Estimated by a model fitted to DFT

| compound | functional | remark | ideal work of separation [J m⁻²] |
|---|---|---|---|
| NiAl (110) (Pm-3m) with a Hf₅Al₃N (10-11) (P6₃/mcm) overlayer | surrogate r2SCAN+rVV10 | - | 3.07 |
| ZrSe₃ (001) (P2₁/m) with an Ag₂GeO₃ (001) (P2₁2₁2₁) overlayer | surrogate r2SCAN+rVV10 | - | 0.74 |
| Fm-3m Ca(111) on Pnnm Ti2Se(010) | surrogate r2SCAN+rVV10 | - | 1.74 |
| DyNiSb (100) (F-43m) with a ScNiBi (100) (F-43m) overlayer | surrogate r2SCAN+rVV10 | - | 2.85 |
| PbTi₃O₇ (100) (P2₁/m) with a FePt (001) (P4/mmm) overlayer | surrogate r2SCAN+rVV10 | this method failed a lab check: work of separation | 1.09 |
| YIr₂ (100) (Fd-3m) with a Lu (10-10) (P6₃/mmc) overlayer | surrogate r2SCAN+rVV10 | - | 4.48 |
| Nb₃B₂ (111) (P4/mbm) with an Y₂C₃ (110) (I-43d) overlayer | surrogate r2SCAN+rVV10 | - | 3.27 |
| Nb₂GaC (0001) (P6₃/mmc) with a Pt₃Si (11-1) (C2/m) overlayer | surrogate r2SCAN+rVV10 | - | 5.35 |
| HfSi₂ (001) (Cmcm) with a CoAl (100) (Pm-3m) overlayer | surrogate r2SCAN+rVV10 | - | 5.57 |
| CuAl₂ (211) (I4/mcm) with a Nd (0001) (P6₃/mmc) overlayer | surrogate r2SCAN+rVV10 | - | 2.6 |
| NdHg (110) (Pm-3m) with a Mo₅Si₃ (110) (I4/mcm) overlayer | surrogate r2SCAN+rVV10 | - | 2.56 |
| KPrS₂ (10-14) (R-3m) with a ScPdSb (110) (F-43m) overlayer | surrogate r2SCAN+rVV10 | - | 0.78 |